{"compound": "Li4HfFe4Os4O20", "space_group": "I-4", "method": "ML-r2SCANh", "high-frequency dielectric constant": 7.2}